Output of a DFT surrogate for real and hypothetical materials (not first-principles results)

[ML-DFT (r2SCAN)] MgNiRh₂Pd₄ intermetallic (space group R-3m): interband ε2 (5 eV) = 5.02
[ML-DFT (r2SCAN)] Mg₈Pd₂Ag intermetallic (space group C2/m): interband ε2 (5 eV) = 2.10